Properties predicted by machine learning for materials that may not exist (not calculations)

| compound | space group | case | method | remark | result |
|---|---|---|---|---|---|
| Ge/In0.125Al0.375Ga0.5As interface, coherently strained to (110)-oriented GaAs | - | - | ML-HSE06 + spin-orbit coupling | this method failed a lab check | conduction band offset of the second layer with respect to the first layer 0.23 eV |
| Pm-3m LaAlO3(110) on P63/mmc AgAlO2(10-10) | - | - | ML-r2SCAN+rVV10 with HSE06 band edges | - | valence band offset of the film with respect to the substrate -1.24 eV |
| TiNiSn(110)/AlP(111)B, coincidence cell 2 | - | - | ML-r2SCAN+rVV10 | this method failed a lab check | ideal work of separation 2.41 J/m2 |
| C5H9FN2O3 | Cm | - | ML-HSE06 hybrid DFT | - | estimated electronic band gap 6.35 eV |
| amorphous La46Si37Mg17 oxide | - | - | an ML model of a learned potential | - | mass density (ρ) 4.64 g cm⁻³ |
| amorphous Si–Y–Ti–O (19.7 at.% Si, 15.1 at.% Y, 1.1 at.% Ti and 64.2 at.% O) | - | - | ML-r2SCAN meta-GGA | a learned potential made the glass | formation energy -3.31 eV per atom |
| Ni3Sb/GaAs(110) metal-semiconductor junction | - | - | ML-r2SCAN meta-GGA | - | areal energy density of the interface 0.73 J/m2 |
| Al0.0625Ga0.9375As0.6875P0.3125/CdSe on GaAs(001) | - | - | ML-HSE06 + spin-orbit coupling | this method failed a lab check | valence band offset of the first layer with respect to the second layer 0.47 eV |
| Ca2RhAu3Ge4 | P-4m2, tetragonal | - | ML-r2SCAN meta-GGA | - | ω_p 4.75 eV |
| InAs0.125P0.875/Al0.1875Ga0.8125As on InP(001) | - | - | ML-HSE06 + spin-orbit coupling | this method failed a lab check | valence band offset of the first layer with respect to the second layer -0.42 eV |
| DyCuGe2 | Fmm2, orthorhombic | - | ML-r2SCAN meta-GGA | - | rigidity modulus 51 GPa |
| Ca2IrAu3Ta4 | P-4m2, tetragonal | - | ML-r2SCAN meta-GGA | - | estimated electronic band gap 0.00 eV |
| Sr3Pt3Ge(1 1 -2) surface | C2/m, monoclinic | - | ML-RPBE | - | DFT-RPBE adsorption energy E_ads of O -0.71 eV |
| K2Ca2AsP(1 0 0) surface | P4mm, tetragonal | from the bulk band edges | ML-HSE06 hybrid DFT | - | ionization potential 3.17 eV |
| amorphous GeAsSe (atomic ratio Ge:As:Se = 18:53:29) | - | - | ML-r2SCAN with HSE06's shift | a learned potential made the glass; this method failed a lab check | estimated Tauc optical gap 1.02 eV |
| Ti3Ru3SiP2 | P-62m | - | ML-r2SCAN+rVV10 | - | estimated electronic band gap 0.00 eV |
| amorphous Nb–La–Zr–O (18.4 at.% Nb, 11.6 at.% La, 2.3 at.% Zr and 67.8 at.% O) | - | - | ML-r2SCAN meta-GGA | a learned potential made the glass | dielectric constant κ (static) 22.9 |
| NbPd3(001)/Pb2ZrTiO6(100) [perovskite (110)], coincidence cell 3 | - | - | ML-r2SCAN+rVV10 | this method failed a lab check | ideal work of separation 2.85 J/m2 |
| Si3C4 | Pna2_1, orthorhombic | - | ML-r2SCAN+rVV10 | - | r2SCAN-BTE orientationally averaged lattice thermal conductivity at room temperature in the isotopically pure limit 79 W/m-K |
| Cs4HgTeSeSBr12 | P-1, triclinic | - | ML-HSE06 hybrid DFT | - | estimated electronic band gap 2.37 eV |
| TiGaInSi | P4/nmm | (111) surface | ML-DFT-LDA | - | vacuum work function 4.38 eV |
| single-layer PtS2 in contact with As(0001) | - | - | ML-r2SCAN+rVV10 with HSE06 band edges | this method failed a lab check | E_c − E_F at the interface 0.43 eV |
| Sc4RuIr2Sn | R-3m | - | ML-r2SCAN meta-GGA | - | incompressibility 143 GPa |
| In0.1875Al0.125Ga0.6875As/AlxGa1−xP (x = 0.9375) interface, coherently strained to (001)-oriented GaAs | - | - | ML-HSE06 + spin-orbit coupling | this method failed a lab check | valence band offset of the first layer with respect to the second layer 0.88 eV |
| Ba5SrZn3Sn2S13 | P-1, triclinic | - | ML-r2SCAN+rVV10 | - | hole mass 2.26 mₑ |
| Tl3Ac2PuS6(0 0 1) surface | C2/m, monoclinic | - | ML-r2SCAN+rVV10 | - | ionization potential 4.18 eV |
| Ta21V3Au8Se4 | P-4m2, tetragonal | - | ML-r2SCAN meta-GGA | - | incompressibility 148 GPa |
| amorphous Ge39Se34Ta27 | - | - | ML-r2SCAN+rVV10 | a learned potential made the glass | mass density (ρ) 7.72 g cm⁻³ |
| V5W2Al | P-6m2, hexagonal | - | ML-r2SCAN meta-GGA | - | estimated electronic band gap 0.00 eV |
| PdAuTl3 | P3m1, trigonal | - | ML-r2SCAN, from the Fermi surface | - | average unscreened plasma frequency 4.98 eV |
| single-layer PdSe2 in contact with Al(100) | - | - | ML-r2SCAN+rVV10 with HSE06 band edges | this method failed a lab check | E_c − E_F at the interface 1.07 eV |
| Ba4Nb2O9 | C2/c, monoclinic | - | ML-r2SCAN meta-GGA | - | m_e* 1.60 mₑ |